Values estimated by a neural network for real and hypothetical materials

When monoclinic CuH4P2O6 [P21/c] is calculated with ML-r2SCAN (remark: without LO-TO splitting), the top optical phonon is 3230 cm⁻¹.
We ran ML-r²SCAN+rVV10 with HSE06 band edges on Os(0001) on TiO2(101) (rutile structure) and found that its electron barrier is 0.82 eV.
When a (100)-oriented surface of orthorhombic Y7Mg27Sc6Ir4 [Cmmm] is calculated with ML-r2SCAN, the work function is 3.36 eV.
We ran ML-r2SCAN on monoclinic LiMg3InTe2S3 [Pc] (temperature: 300) and found that its mean lattice thermal conductivity with one isotope of each element at 300 K by the Boltzmann equation in r2SCAN is 5.5 W/(m K).
We ran ML-r²SCAN+rVV10 with HSE06 band edges on Fm-3m Ir(111) on P-3m1 CaZn2P2(0001) (remark: this method failed a lab check) and found that its electron barrier is 0.65 eV.
When YMg3Ga3Ni13 [C2/m] is calculated with ML-r2SCAN, the shear modulus is 65 GPa.
We ran ML-r²SCAN+rVV10 on the (010) surface of KTlSiS3 [C2/m] (from the bulk band edges) and found that its ionization potential is 5.05 eV.
We ran ML-r²SCAN+rVV10 on melt-quenched amorphous Se-Ga-Ge (31 at.% Ga and 11 at.% Ge, balance Se) (remark: a learned potential made the glass) and found that its density is 4.74 g/cm³.
We ran ML-r2SCAN on the (100) surface of YGaTe3 [Cmc21] and found that its surface energy is 0.21 J/m².
When orthorhombic Ca4YTe2 [Cmcm] is calculated with ML-HSE06, the predicted band gap is 0.00 eV.
We ran ML-r²SCAN+rVV10 on melt-quenched amorphous Te-S-Sb-Ge (29 at.% S, 25 at.% Sb and 10 at.% Ge, balance Te) (remark: a learned potential made the glass) and found that its Young's modulus is 19.8 GPa.
We ran ML-r²SCAN+rVV10 on Al(111) on top of Nb2C(01−11) (anti-CdI2 structure) (remark: this method failed a lab check) and found that its work of separation is 3.11 J/m².